These calculated values have been blurred a little, so none is exact.

For VSi2 on Ge(110), the approximate r2SCAN with HSE06 band edges EF − Ev at the interface is 0.57 eV.
The highest transition state energy for dopant hopping obtained with approximate DFT-r2SCAN for vacancy-mediated titanium diffusion on the zinc sublattice in ZnO (q=0) is 1.58 eV.
With the approximate DFT-r2SCAN functional, the 3D migration barrier for hydrogen interstitial migration in Ge (q=+1) works out to about 0.65 eV.
This section concerns AlP0.875Sb0.125/GaAs on GaAs(001), whose VBO (AlP0.875Sb0.125 − GaAs) in approximate HSE06 with spin–orbit coupling is -0.44 eV.
Density functional theory with approximate HSE06 with spin–orbit coupling puts the CBO (AlN − Al0.4375Ga0.5625N) for Al0.4375Ga0.5625N/AlN on AlN(0001) at about 0.9 eV.
Approximate r2SCAN+rVV10 with HSE06 band edges VBO (In2Se3-up − ZrSSe) for ZrSSe on In2Se3-up (remark: this method failed a lab check: barrier for holes): -0.40 eV.
Within approximate DFT-r2SCAN, the upper bound on the migration barrier in the (2 0 -1) plane for hydrogen interstitial migration in Al2O3 (C2/m, #12, θ-phase, q=+1) comes to 1.1 eV.
The approximate r2SCAN (Ansatz, unrelaxed) result for the segregation energy relative to the bulk of S-doped a-Ti0.33Si0.67/Si contact sample 1 (dopant on Si site 1, layer 1, coordination: 2 Ti + 3 Si) is about -1.09 eV.
According to approximate DFT-r2SCAN, the change in the band discontinuities ΔEv and ΔEc (In0.5Al0.5As minus InP) for interfacial Bi occupying As or P lattice sites in the In0.5Al0.5As/InP(001) heterostructure (1.43×10¹⁴ per cm²) equals about 0.00 eV.
